- La14Sb7Te4Se3 (I4/m): ML-r2SCAN+rVV10 ħω_p 3.1 eV
- InRuCrSi (F-43m): ML-DFT (r2SCAN) ħω_p 3.8 eV
- La3Pd2Rh9 (Immm): ML-DFT (r2SCAN) ħω_p 3.2 eV
- Y5Cu4 (I4/mmm): ML-DFT (r2SCAN) ħω_p 3.1 eV
- Mg6C4Te (Cmcm): ML-DFT (r2SCAN) ħω_p 2.4 eV
- YIn9Ga9Ir4Rh3 (P-3m1): ML-DFT (r2SCAN) ħω_p 3.7 eV
- FeCo4 (I4/mmm): ML-DFT (r2SCAN) ħω_p 7.4 eV
- Nb13Rh3 (Amm2): ML-DFT (r2SCAN) ħω_p 4.6 eV
- AgBGaSn (Pmm2): ML-DFT (r2SCAN) ħω_p 6.5 eV
- Ba5Ag2AuO (Cmc21): ML-DFT (r2SCAN) ħω_p 1.6 eV
- ErCr4Al8 (I4/mmm): ML-DFT (r2SCAN) ħω_p 2.1 eV
- TmHf2TaInGaC2 (P-1): ML-DFT (r2SCAN) ħω_p 3.5 eV
- CeCu2Ga2 (P4/nmm): ML-DFT (r2SCAN) ħω_p 4.1 eV
- CuPt2S4 (P-4): ML-DFT (r2SCAN) ħω_p 1.8 eV
- YPd6Sb (P4/mmm): ML-DFT (r2SCAN) Drude plasma frequency calculated with r2SCAN 3.2 eV
- Sc2CoAl3 (P4/mmm): ML-DFT (r2SCAN) ħω_p 3.2 eV